Rb4MnSi7GeO18 (C2/c, No. 15) | ML-r2SCAN+U | energy distance to the next-lowest conduction band with the same spin orientation 0.93 eV
K3V6NiO11 (R-3) | ML-r²SCAN | vibrational free energy at 50 K 62.2 meV/atom
Cr2Be17 (R-3m) | ML-r²SCAN | N(E_F) 0.188 per eV per atom
Li6Pu2O7 (P-1, No. 2) | ML-r2SCAN shifted to the HSE06 gap | photon energy at which the direct absorption coefficient reaches 10 μm⁻¹ 3.89 eV